Machine-learning estimates, not calculations

Fm-3m Pt(111) on I-42m Zr3GeO8(101) by surrogate r2SCAN+rVV10 (remark: this method failed a lab check: work of separation) => work of separation W_sep 1.59 J m⁻²
Ta(110) coating on trigonal boria-type B2O3(01−11) by surrogate r2SCAN+rVV10 (remark: this method failed a lab check: a work of adhesion's change between two substrates) => work of separation W_sep 1.01 J m⁻²
cubic V3Ge(100)/tetragonal ScVO4(110) by surrogate r2SCAN+rVV10 (remark: this method failed a lab check: work of separation) => work of separation W_sep 2.35 J m⁻²
tetragonal NbP(001)/cubic SmRh(111) by surrogate r2SCAN+rVV10 => work of separation W_sep 3.6 J m⁻²
hexagonal ZrNi3(10-10)/tetragonal PdHg(110) by surrogate r2SCAN+rVV10 => work of separation W_sep 2.77 J m⁻²
cubic SrS(100)/rhombohedral RbPrSe2(10-11) by surrogate r2SCAN+rVV10 => work of separation W_sep 0.31 J m⁻²
tetragonal NbPd3(001)/tetragonal CaZnF4(001) by surrogate r2SCAN+rVV10 (remark: this method failed a lab check: work of separation) => work of separation W_sep 1.85 J m⁻²
Na(110) on HfC(110) (rock salt structure) by surrogate r2SCAN+rVV10 (remark: this method has passed no lab check, and failed one on pairs that react) => work of separation W_sep 1.63 J m⁻²